Read every value below as a machine-learned estimate of what the stated method would give, not as a calculation or measurement. Some random noise has been added.

Estimated segregation energy (best interface site versus semiconductor bulk, negative values favour pile-up) for an extra Mo atom between lattice sites where Ni2Ga3 (relaxed from COD 7221118) meets Si(100) (remark: an idealized interface) (ML-DFT (r2SCAN)): -2.6 eV.
The energy of segregation (dopant at the optimal interface site minus dopant in the semiconductor) that ML-DFT (r2SCAN) assigns to an interstitial Cu atom located at the Si(110)/ZrW2 (relaxed from COD 1540828) boundary (remark: an idealized interface) is -2.5 eV.
With exchange and correlation described by ML-DFT (r2SCAN), the dopant segregation energy for one Ni atom in an interstitial position located at the Si(100)/TiAl2 (relaxed from COD 1528043) boundary (remark: an idealized interface) is about -1.50 eV.
The value we adopt for the ML-DFT (r2SCAN) best-site segregation energy of interstitial Cr at the interface between Be and Ge(110) (remark: an idealized interface) is -2.5 eV.
Property: dopant segregation energy; system: Sc5Sn3 on Si(100) with substitutional Te on the Si site at the interface (remark: an idealized interface); ML-DFT (r2SCAN) value: -2.63 eV.
We report the ML-DFT (r2SCAN) dopant segregation energy (best interface site relative to the semiconductor interior, negative if the interface is preferred) for Al substituting for Ge at the junction of In (body-centred tetragonal) and Ge(110) (remark: an idealized interface) as -0.3 eV.
For the bulk-to-interface transfer energy (dopant energy at the best interface site minus that in the semiconductor) of W at an interstitial site at an interface site in the NiGe/Si(110) stack (remark: an idealized interface), ML-DFT (r2SCAN) yields about -2.0 eV.
We report the ML-DFT (r2SCAN) segregation energy for one Mg atom in place of a host Si atom sitting between the NbIr film and the SiGe(100) surface (remark: an idealized interface) as -2.1 eV.
For reference, the ML-DFT (r2SCAN) solute segregation energy (energy with the dopant at its preferred interface site less that with it in the semiconductor) for an extra Cu atom between lattice sites sitting between the Y0.6B0.4O1.5 film and the Si(100) surface (remark: an idealized interface; a learned potential made the glass) is 0.15 eV.
For Mg occupying one Si site at the interface of NbGe2 (CrSi2 type) on Si(100) (remark: an idealized interface), the ML-DFT (r2SCAN) segregation energy (energy change on moving the dopant from inside the semiconductor to its most stable interface site) is -2.44 eV.
For N on a host lattice site at the Si(100) face beneath a layer of Pt3In (relaxed from COD 9009698) (remark: an idealized interface), the segregation energy (minimum dopant energy over interface sites minus its energy within the semiconductor) expected from ML-DFT (r2SCAN) is about -2.43 eV.
